Machine-learning estimates, not calculations

Compound, Functional, Remark, W_sep [J/m²]
hexagonal LiPd(0001)/hexagonal close-packed Lu(10-10) interface, estimated r2SCAN+rVV10, -, 3.93
orthorhombic Ca2SiO4(010)/tetragonal CuAlS2(101) interface, estimated r2SCAN+rVV10, -, 1.84
tetragonal TaAs(001)/orthorhombic perovskite SrNbO3(010) interface, estimated r2SCAN+rVV10, -, 1.15
orthorhombic Al2TiO5(010)/cubic AlAs(110) interface, estimated r2SCAN+rVV10, -, 0.63
rhombohedral Pt3Te4(0001)/TaN(11-20) (P-62m) interface, estimated r2SCAN+rVV10, -, 0.47
hexagonal Ru(0001)/rhombohedral RbLuSe2(0001) interface, estimated r2SCAN+rVV10, this method failed a lab check: work of separation, 0.45
CuZn(110) on top of YAlO3(001) (orthorhombic perovskite structure), estimated r2SCAN+rVV10, this method failed a lab check: a work of adhesion's change between two substrates, 1.22
hexagonal WC(11-20)/cubic SrHg(100) interface, estimated r2SCAN+rVV10, -, 2.17
cubic NaBr(100)/cubic Ge(110) interface, estimated r2SCAN+rVV10, -, 0.21
monoclinic CuAl(10-1)/tetragonal SmSF(001) interface, estimated r2SCAN+rVV10, this method failed a lab check: work of separation, 1.24
orthorhombic PtGe2(110)/orthorhombic perovskite BaTiO3(100) interface, estimated r2SCAN+rVV10, this method failed a lab check: work of separation, 0.92
monoclinic ScTaO4(110)/bixbyite Tm2O3(110) interface, estimated r2SCAN+rVV10, -, 2.39
cubic TmMg(110)/tetragonal Pt3Ge(211) interface, estimated r2SCAN+rVV10, -, 4.17
hexagonal WC(11-20)/Cu3Au-type VIr3(100) interface, estimated r2SCAN+rVV10, -, 5.58
MgCu2-type YNi2(100)/orthorhombic NaAlF4(010) interface, estimated r2SCAN+rVV10, this method failed a lab check: work of separation, 0.44
C2/c Ta6S(10-1) on P2/c ScNbO4(010), estimated r2SCAN+rVV10, this method failed a lab check: work of separation, 1.81
trigonal Te(10-10)/tetragonal CdSnAs2(110) interface, estimated r2SCAN+rVV10, -, 0.55
face-centered cubic Pt(110)/tetragonal K2PdCl4(001) interface, estimated r2SCAN+rVV10, this method failed a lab check: work of separation, 0.84
tetragonal MnGa(001)/rhombohedral Pd20Te7(01-12) interface, estimated r2SCAN+rVV10, -, 3.38
Fm-3m Th(100) on Pm-3m ZrRu(110), estimated r2SCAN+rVV10, -, 3.05
P63/mmc V2AlC(0001) on R-3m RbLuO2(0001), estimated r2SCAN+rVV10, this method failed a lab check: work of separation, 0.57
monoclinic Nb2Se(100)/trigonal Ti3O(10-10) interface, estimated r2SCAN+rVV10, -, 2.5
P4/mmm MnIr(112) on P63mc GaN(11-20), estimated r2SCAN+rVV10, this method failed a lab check: work of separation, 2.5
hexagonal MgB2(0001)/CaCu5-type ThIr5(0001) interface, estimated r2SCAN+rVV10, -, 5.86